ML-r2SCAN meta-GGA predicts that the point defect V_N^× in Hf4In3N3Sc2 (C2/c) (nitrogen-rich environment) has a defect formation energy of 4.51 eV. ML-r2SCAN meta-GGA predicts that the point defect V_B^× in BBe8C3 (Pm-3m) (boron-rich environment) has a defect formation energy of 0.63 eV.